Task: estimate the ML-r2SCAN with HSE06's shift result for a-Zr16.6Sr13.2Si7.9O62.3 (remark: a learned potential made the glass; this method failed a lab check).
Answer: estimated Tauc band gap 5.42 eV

Q: What does ML-r2SCAN+rVV10 give for monoclinic Ba8TiMn15Sb16 [Cm]?
A: The B0 is 42.7 GPa.

Q: What does ML-HSE06 give for amorphous silicon-arsenic-tellurium-sulfur (22 at.% Si, 19 at.% As, 15 at.% Te and 44 at.% S) (remark: a learned potential made the glass)?
A: The estimated E_gap (excl. tail states) is 2.44 eV.

Q: What does ML-HSE06 + SOC give for Al0.5625Ga0.4375Sb/Cd0.3125Mg0.6875Se0.5Te0.5 on ZnTe(001) (remark: this method failed a lab check)?
A: The barrier height for holes going from Al0.5625Ga0.4375Sb to Cd0.3125Mg0.6875Se0.5Te0.5 is 1.33 eV.

Q: What does ML-r2SCAN with HSE06 band edges give for an ErAs contact to diamond(110) (remark: this method failed a lab check; 4f levels left out)?
A: The n-type Schottky barrier is 4.08 eV.

Q: What does ML-r²SCAN give for hexagonal Be15Al4O21 [P63/m]?
A: The ΔEf is -3.02 eV atom⁻¹.

Task: estimate the ML-HSE06 result for Cl_O in monoclinic Y3BiO3 [C2/m] (remark: further charges may be stable).
Answer: charge-state transition level (+1/0) referenced to the VBM 0.21 eV

Task: estimate the ML-r2SCAN with HSE06 band edges result for Bi_Se in cubic BeSe (beryllium selenide) [F-43m] (growth conditions giving the lowest defect formation energy) (remark: further charges may be stable).
Answer: defect formation energy E^f for a mid-gap Fermi level 2.42 eV

Q: What does ML-r²SCAN give for triclinic Na2Sr3(P2O7)2 [P-1]?
A: The ε_inf is 2.55.

Q: What does ML-r2SCAN+rVV10 give for YN(100) on a MgAl2Se4(0001) substrate (remark: this method failed a lab check)?
A: The work of separation per unit area is 0.39 J/m2.

Q: What does ML-r2SCAN with HSE06's shift give for amorphous B56Zn37Al7 oxide (remark: a learned potential made the glass; this method failed a lab check)?
A: The estimated Tauc band gap is 4.85 eV.

Task: estimate the ML-r2SCAN with HSE06 band edges result for an Au3Cu contact to Ge(111) (remark: this method failed a lab check).
Answer: n-type Schottky barrier 0.69 eV

Q: What does ML-r²SCAN give for hexagonal Rb3MgZrBr9 [P6322] (remark: without LO-TO splitting)?
A: The highest optical phonon frequency at Γ is 294 cm-1.

Q: What does ML-r2SCAN+rVV10 with HSE06 band edges give for BaNiO3(11-20) covered by ZrSe2(0001)?
A: The barrier height for holes going from ZrSe2 to BaNiO3 is 1.53 eV.

Task: estimate the ML-r²SCAN result for the (110) monoclinic La2B4O9 surface [C2/m].
Answer: surface formation energy 0.85 J/m2

Q: What does ML-HSE06 give for monoclinic Zn3Ga6Ge3As4P8 [C2]?
A: The estimated electronic band gap is 1.83 eV.